ML-r2SCAN+rVV10 gives cubic Cl6Cs2ErLi (Fm-3m, cubic) a B_0 of 26.7 GPa. ML-r2SCAN+rVV10 with HSE06 band edges predicts that 1L-PtS2 supported on NbS2 (remark: this method failed a lab check) has an n-type Schottky barrier of 1.78 eV. ML-HSE06 + SOC gives the In0.0625Ga0.9375As0.625P0.375/In0.3125Al0.4375Ga0.25As heterojunction on a (001) InAs substrate (remark: this method failed a lab check) a valence band offset (In0.0625Ga0.9375As0.625P0.375 relative to In0.3125Al0.4375Ga0.25As) of 0.26 eV. ML-r2SCAN with HSE06 band edges predicts that substitutional Y on the Sr site (Y_Sr) in hexagonal OSr (P6_3/mmc, hexagonal) (remark: further charges may be stable) has a donor level (0/+1) above E_v of 4.57 eV. ML-HSE06 gives orthorhombic AgCsHgSe2 (Cmme, orthorhombic) a predicted bandgap energy of 2.40 eV. ML-r²SCAN predicts that amorphous Si0.95Al0.05O1.202N0.515 (remark: a learned potential made the glass) has a predicted bandgap with tail states of 3.84 eV. ML-r2SCAN+rVV10 gives 2L-OsTaS4 (remark: this method failed a lab check) a work of separation W_sep of 0.360 J m-2. ML-r2SCAN+rVV10 gives amorphous Cr11Si46N40H3 (mass density 2.983 g cm⁻³) (remark: a learned potential made the glass) an elastic modulus of 237 GPa. ML-r2SCAN+rVV10 predicts that rhombohedral IrSnTe8V3 (R3m, rhombohedral) has a B_0 of 47.2 GPa. an ML model of the study of a defect (r2SCAN, against HSE06's band edges) predicts that Co in an interstitial position (Co_i) in monoclinic BaO11Ti5 (P2_1/c, monoclinic) (remark: further charges may be stable) has an E_form (mid-gap Fermi level, growth conditions favoring the defect) of -1.41 eV. ML-r²SCAN predicts that rhombohedral C3Ti4V (R-3m, rhombohedral) has a ρ(300 K) of 59 uOhm cm. an ML model of a dielectric-dependent hybrid + SOC predicts that Y0.5Bi0.5Al0.25In0.75O3/Ba0.5Ca0.5HfO3 on BaTiO3(001) (remark: this method failed a lab check) has a conduction band offset (Ba0.5Ca0.5HfO3 relative to Y0.5Bi0.5Al0.25In0.75O3) of 0.55 eV. ML-r²SCAN gives monoclinic Cu2SSiTe3Zn (Cm, monoclinic) (calculated at 300 K) an isotope-pure lattice thermal conductivity (LTC) of 6.1 W/(m K). ML-r2SCAN+rVV10 gives CaSn3Br2 (Amm2) an enthalpy of formation of -0.98 eV per atom. ML-r²SCAN gives an orthorhombic PrSbZr(101) slab (Pnma, orthorhombic) a ΔE_N* (r2SCAN) of -2.99 eV. ML-r²SCAN gives a tetragonal CeNi2Si2(103) slab (I4/mmm, tetragonal) a H2O adsorption energy using the regularized-restored SCAN (r²SCAN) functional of -0.71 eV.